Calculated results with some random noise added

monoclinic HfO2, La on Hf's site next to Sn on Hf's site by approximate HSE06 => binding energy for La_Hf(-1) + Sn_Hf(-2) → La_Hf–Sn_Hf(-3) -0.23 eV
4H-SiC, vacancy-mediated P_Si (V_Si partner) in charge state +1 by approximate r2SCAN (remark: The program warned of excitonic_instability at the lowest form or on the highest hop, so an electronic state may not be the lowest; At the highest saddle the closed shell isn't the lowest electronic state; If the spin changes on the way, to 2 unpaired electrons, the barrier in r2SCAN could be as low as 5.53 eV; If the spin changes on the way, to 2 unpaired electrons, the barrier in HSE06 could be as low as 6.24 eV) => energy barrier for diffusion (excluding formation) (within the (0 0 1) plane) 6.21 eV
beta-Ga2O3 in C2/m, interstitial oxygen paired with interstitial oxygen by approximate HSE06 => binding energy (positive if they attract) (O_i(0) + O_i(0) → O_i–O_i(0)) 0.58 eV
wurtzite AlN, germanium in place of one aluminum atom by approximate HSE06 => transition level above valence band (+1/-1) 4.95 eV
α-quartz SiO2, nearest-neighbor pair of carbon on the oxygen site and arsenic replacing a silicon atom by approximate HSE06 (remark: As_Si–C_O can rearrange into a lower defect) => pair binding energy (As_Si(0) + C_O(0) → As_Si–C_O(0)) 3.15 eV
rhombohedral LaAlO3, N-on-O substitution and Si on the Al sublattice on neighbouring sites by approximate HSE06 => Fermi-level-dependent binding energy at mid-gap 0.22 eV
CaF2 in Fm-3m, interstitial platinum diffusion, fluorite-type, charge 0 by approximate r2SCAN => activation energy for migration (in all three dimensions) 1 eV
monoclinic ZrO2, nearest-neighbor pair of substitutional Sc on the Zr sublattice and Ge replacing a Zr atom by approximate HSE06 => -1/-3 charge-state transition energy above the VBM 3.62 eV
zinc-blende GaAs, W in interstitial configuration in charge state +2, unpaired electrons: 2 by approximate r2SCAN (remark: The search reached its limit of time before it had tried every likely hop, so a lower path is likelier than usual; If the spin changes on the way, to 4 unpaired electrons, the barrier in r2SCAN could be as low as 1.17 eV; If the spin changes on the way, to 4 unpaired electrons, the barrier in HSE06 could be as low as 1.24 eV) => diffusion barrier (in all three dimensions) 1.54 eV
B4 ZnO, single Sn atom replacing Zn as a nearest neighbour of the N-on-O substitution by approximate HSE06 => energy gain upon N_O(-1) + Sn_Zn(+2) → N_O–Sn_Zn(+1) 1.79 eV
α-Al2O3, Mg in place of one Al atom beside Ca substituting for Al by approximate HSE06 => transition level above valence band (-1/-2) 1.79 eV
wurtzite GaN, complex of substitutional lithium on the gallium sublattice and lithium in place of one gallium atom by approximate HSE06 => binding energy (positive if they attract) (Li_Ga(-2) + Li_Ga(-1) → Li_Ga–Li_Ga(-3)) -0.39 eV
hexagonal La2O3 in P-3m1, nearest-neighbor pair of a H interstitial and Hf replacing a La atom by approximate HSE06 (remark: a level of Hf_La–H_i(-1) may be missing) => 0/-1 level relative to the VBM 5.01 eV
TiO2, 0 state of He_int, rutile by approximate r2SCAN => rate-limiting migration barrier (along [0 0 1]) 0.44 eV
zinc-blende InP in F-43m, cadmium at an indium site beside beryllium in place of one indium atom by approximate HSE06 => binding energy (Fermi level at the conduction band's bottom) -0.26 eV
Hf0.5Zr0.5O2 in hafnia's polar orthorhombic form, with Hf and Zr in alternate (001) planes, 1NN complex of interstitial H with W occupying one Hf site by approximate HSE06 => -1/-2 ionization level above the VBM 4.67 eV
crystalline InGaZnO4, with Ga and Zn ordered in rows, first-neighbour pair formed by a vacant O site and the Sn-on-Ga substitution by approximate HSE06 => binding energy for all-neutral constituents 1.37 eV
zinc-blende SiGe, H at an interstitial site and substitutional As on the Si site side by side, an ordered alloy by approximate HSE06 (remark: As_Si–H_i(0) can rearrange into a lower defect; As_Si–H_i can rearrange into a lower defect) => neutral complex dissociation energy 1.21 eV
HfSiO4 in I41/amd, N_O-Ti_Hf complex by approximate HSE06 => binding energy of the pair in charge state -2 -0.25 eV
cubic Y2O3 in Ia-3, complex of an extra O atom between lattice sites and Al at a site normally held by Y at nearest-neighbour separation by approximate HSE06 => ε(+2/0) above the valence band maximum 1.23 eV
β-Si3N4 in P63/m, Al on Si's site next to a vacancy of N by approximate HSE06 => ε(0/-1) referenced to the valence band edge 3.3 eV
Co, Ag substituting Co and migrating via a Co vacancy, hcp by approximate r2SCAN => kinetic barrier to long-range diffusion (within the (0 0 1) plane) 1.05 eV
silicon, As(i)(-1) by approximate r2SCAN => activation energy for migration (in all three dimensions) 0.29 eV
cuprite Cu2O, V_O-H_i complex by approximate HSE06 => binding energy of the neutral pair 0.21 eV
ZnTe in F4̄3m, vanadium diffusing interstitially, zinc-blende, doubly positive, unpaired electrons: 3 by approximate r2SCAN (remark: The search reached its limit of time before it had tried every likely hop, so a lower path is likelier than usual) => migration barrier (in all three dimensions) 1.62 eV
hcp Ru, W_Ru-V_Ru pair by approximate r2SCAN => energy barrier for diffusion (excluding formation) (in all three dimensions) 2.61 eV